Surrogate-model predictions

crystal & symmetry & system & method & result \\
\hline
α-Al$_{2}$O$_{3}$ & - & As$_{\mathrm{Al}}$-Be$_{\mathrm{Al}}$ & surrogate HSE06 & binding energy E$_{b}$ (positive means attraction) for neutral pair from neutral constituents 3.37 eV \\
wurtzite GaN & - & V$_{\mathrm{Ga}}$-Na$_{\mathrm{i}}$ & ML-HSE06 & binding energy E$_{b}$ (positive means attraction) for Fermi level in the middle of the gap 2.34 eV \\
bixbyite In$_{2}$O$_{3}$ & Ia$\bar{3}$ & Na$_{\mathrm{In}}$-C$_{\mathrm{i}}$ & ML-predicted HSE06 & binding energy E$_{b}$ (positive means attraction) for neutral pair from neutral constituents 5.82 eV \\
β-Si3N4 & P63/m & C on N's site next to Y on Si's site & surrogate HSE06 & binding energy E$_{b}$ (positive means attraction) for C$_{\mathrm{N}}$[-] + Y$_{\mathrm{Si}}$[-] ⇌ (C$_{\mathrm{N}}$-Y$_{\mathrm{Si}}$)[2-] -1.26 eV \\
monoclinic Ga$_{2}$O$_{3}$ & - & Br$_{\mathrm{O}}$-Ge$_{\mathrm{Ga}}$ & estimated HSE06 & binding energy E$_{b}$ (positive means attraction) for Br$_{\mathrm{O}}$[+] + Ge$_{\mathrm{Ga}}$[+] ⇌ (Br$_{\mathrm{O}}$-Ge$_{\mathrm{Ga}}$)[2+] -0.73 eV \\
HfO$_{2}$ & Pca2$_{1}$ & P$_{\mathrm{O}}$-W$_{\mathrm{Hf}}$ & ML-predicted HSE06 & binding energy E$_{b}$ (positive means attraction) for P$_{\mathrm{O}}$[-] + W$_{\mathrm{Hf}}$[+] ⇌ (P$_{\mathrm{O}}$-W$_{\mathrm{Hf}}$)[0] 1.33 eV \\
argutite (GeO$_{2}$) & - & As$_{\mathrm{Ge}}$-K$_{\mathrm{i}}$ & estimated HSE06 & binding energy E$_{b}$ (positive means attraction) for As$_{\mathrm{Ge}}$[-] + K$_{\mathrm{i}}$[+] ⇌ (As$_{\mathrm{Ge}}$-K$_{\mathrm{i}}$)[0] 0.82 eV \\
wurtzite BeO & P63mc & Ag on Be's site next to N on O's site & estimated HSE06 & binding energy E$_{b}$ (positive means attraction) for Fermi level in the middle of the gap -0.73 eV \\
wurtzite AlN & P6$_{3}$mc & Ta$_{\mathrm{Al}}$-Ti$_{\mathrm{Al}}$ & surrogate HSE06 & binding energy E$_{b}$ (positive means attraction) for Ta$_{\mathrm{Al}}$[0] + Ti$_{\mathrm{Al}}$[0] ⇌ (Ta$_{\mathrm{Al}}$-Ti$_{\mathrm{Al}}$)[0] 0.85 eV \\
4H-SiC & P63mc & Ga on Si's site next to vanadium (V, which isn't a vacancy) on Si's site & ML-estimated HSE06 & binding energy E$_{b}$ (positive means attraction) for Ga$_{\mathrm{Si}}$[-] + vanadium$_{\mathrm{Si}}$[+] ⇌ (Ga$_{\mathrm{Si}}$-vanadium$_{\mathrm{Si}}$)[0] 0.61 eV \\
tungstenite (WS$_{2}$) & P6$_{3}$/mmc & F$_{\mathrm{S}}$-N$_{\mathrm{i}}$ & ML-predicted HSE06 & binding energy E$_{b}$ (positive means attraction) for F$_{\mathrm{S}}$[+] + N$_{\mathrm{i}}$[0] ⇌ (F$_{\mathrm{S}}$-N$_{\mathrm{i}}$)[+] 0.76 eV \\
zincite (ZnO) & - & C$_{\mathrm{O}}$-Si$_{\mathrm{Zn}}$ & estimated HSE06 & binding energy E$_{b}$ (positive means attraction) for C$_{\mathrm{O}}$[0] + Si$_{\mathrm{Zn}}$[2+] ⇌ (C$_{\mathrm{O}}$-Si$_{\mathrm{Zn}}$)[2+] 0.3 eV \\